Estimates from a network trained on simulations (not calculations).

Co₃O₄ (100) with a cubic CdSe (100) overlayer by ML-r2SCAN+rVV10 with HSE06 band edges => valence band discontinuity ΔEv (positive if higher in the film) 0.72 eV
AlN (112̄0) with a MnS (100) overlayer by ML-r2SCAN+rVV10 with HSE06 band edges => valence band discontinuity ΔEv (positive if higher in the film) 1.43 eV
FeSe₂ (010) with a CdP₂ (010) overlayer, coincidence cell 2 by ML-r2SCAN+rVV10 with HSE06 band edges => valence band discontinuity ΔEv (positive if higher in the film) -0.14 eV
F-43m BeS(110) on R-3m RbTmO2(10-14) by ML-r2SCAN+rVV10 with HSE06 band edges (remark: 4f levels left out) => valence band discontinuity ΔEv (positive if higher in the film) 0.17 eV
KNdTe₂ (0001) with a Pb₂O₃ (100) overlayer by ML-r2SCAN+rVV10 with HSE06 band edges (remark: 4f levels left out) => valence band discontinuity ΔEv (positive if higher in the film) -1.58 eV
GaP (110) with a Si₃Ge (110) [diamond structure (100)] overlayer by ML-r2SCAN+rVV10 with HSE06 band edges => valence band discontinuity ΔEv (positive if higher in the film) 0.48 eV
GaSb (100) with an AlInAs₂ (100) [zincblende (110)] overlayer by ML-r2SCAN+rVV10 with HSE06 band edges => valence band discontinuity ΔEv (positive if higher in the film) -0.73 eV
Ge₂Sb₂Te₅ (0001) with a Rb₂S₃ (010) overlayer by ML-r2SCAN+rVV10 with HSE06 band edges => valence band discontinuity ΔEv (positive if higher in the film) -0.33 eV
SrTa₂O₆ (001) with a NaMgF₃ (010) overlayer by ML-r2SCAN+rVV10 with HSE06 band edges => valence band discontinuity ΔEv (positive if higher in the film) -2.30 eV
K₂PtS₂ (001) with a SrMg₂As₂ (101̄1) overlayer by ML-r2SCAN+rVV10 with HSE06 band edges => valence band discontinuity ΔEv (positive if higher in the film) 0.92 eV
cubic ZrO₂ (111) with a ZrSe₂ (0001) overlayer by ML-r2SCAN+rVV10 with HSE06 band edges => valence band discontinuity ΔEv (positive if higher in the film) 1.61 eV
R-3m GaGeTe(0001) on P2/c InNbO4(110) by ML-r2SCAN+rVV10 with HSE06 band edges => valence band discontinuity ΔEv (positive if higher in the film) 3.13 eV
LiO (101̄2) with a tetragonal PbTiO₃ (100) overlayer by ML-r2SCAN+rVV10 with HSE06 band edges => valence band discontinuity ΔEv (positive if higher in the film) 0.39 eV
P-4m2 AlGaAs2(100) [zincblende (110)] on R-3 CaPdF6(01-12) by ML-r2SCAN+rVV10 with HSE06 band edges => valence band discontinuity ΔEv (positive if higher in the film) 3.45 eV
MgS (100) with a SiS₂ (010) overlayer by ML-r2SCAN+rVV10 with HSE06 band edges => valence band discontinuity ΔEv (positive if higher in the film) -1.35 eV
MnTiO₃ (0001) with a hexagonal BN (0001) overlayer by ML-r2SCAN+rVV10 with HSE06 band edges => valence band discontinuity ΔEv (positive if higher in the film) -1.84 eV
Ba₂ZrO₄ (001) with a LiO (0001) overlayer by ML-r2SCAN+rVV10 with HSE06 band edges => valence band discontinuity ΔEv (positive if higher in the film) -0.24 eV
I4/m CsAgO(110) on P42/nmc HfO2(100) by ML-r2SCAN+rVV10 with HSE06 band edges => valence band discontinuity ΔEv (positive if higher in the film) 0.62 eV
B₆O (0001) with a TiO₂ (110) [P4₂/mnm] overlayer by ML-r2SCAN+rVV10 with HSE06 band edges => valence band discontinuity ΔEv (positive if higher in the film) -0.66 eV
R-3c IrF3(10-14) on P42/nmc ZrO2(001) by ML-r2SCAN+rVV10 with HSE06 band edges => valence band discontinuity ΔEv (positive if higher in the film) 2.24 eV
P42/mnm MnO2(101) on Im-3 IrAs3(100), fit 2 by ML-r2SCAN+rVV10 with HSE06 band edges => valence band discontinuity ΔEv (positive if higher in the film) -1.85 eV
P63/mmc MoS2(0001) on Fd-3m Ge(110) by ML-r2SCAN+rVV10 with HSE06 band edges => valence band discontinuity ΔEv (positive if higher in the film) -0.78 eV
AlGa₃N₄ (010) [wurtzite (11-20)] with a K₂Pt (110) overlayer by ML-r2SCAN+rVV10 with HSE06 band edges => valence band discontinuity ΔEv (positive if higher in the film) 0.89 eV
TaON (100) with a MgO (100) overlayer by ML-r2SCAN+rVV10 with HSE06 band edges => valence band discontinuity ΔEv (positive if higher in the film) -0.15 eV
SnO₂ (100) with a LiI (100) overlayer, coincidence cell 2 by ML-r2SCAN+rVV10 with HSE06 band edges => valence band discontinuity ΔEv (positive if higher in the film) 2.62 eV
InP (110) with a BaAgSb (101̄0) overlayer by ML-r2SCAN+rVV10 with HSE06 band edges => valence band discontinuity ΔEv (positive if higher in the film) 1.41 eV
CuGaS₂ (101) with a Pb₂ZrTiO₆ (100) [perovskite (110)] overlayer by ML-r2SCAN+rVV10 with HSE06 band edges => valence band discontinuity ΔEv (positive if higher in the film) -1.71 eV
Pm-3m TlBr(110) on P63mc ZnO(0001)B, fit 2 by ML-r2SCAN+rVV10 with HSE06 band edges => valence band discontinuity ΔEv (positive if higher in the film) 0.67 eV
monoclinic Al₂O₃ (100) with a ZnGa₂O₄ (110) overlayer by ML-r2SCAN+rVV10 with HSE06 band edges => valence band discontinuity ΔEv (positive if higher in the film) -0.86 eV
AlF₃ (011̄2) with a hexagonal MoTe₂ (0001) overlayer by ML-r2SCAN+rVV10 with HSE06 band edges => valence band discontinuity ΔEv (positive if higher in the film) 7.04 eV
RbTbSe₂ (101̄1) with an AlGaN₂ (010) [wurtzite (10-10)] overlayer by ML-r2SCAN+rVV10 with HSE06 band edges (remark: 4f levels left out) => valence band discontinuity ΔEv (positive if higher in the film) -0.92 eV
CsF (110) with a Ba₃As₂O₈ (011̄2) overlayer by ML-r2SCAN+rVV10 with HSE06 band edges => valence band discontinuity ΔEv (positive if higher in the film) 0.86 eV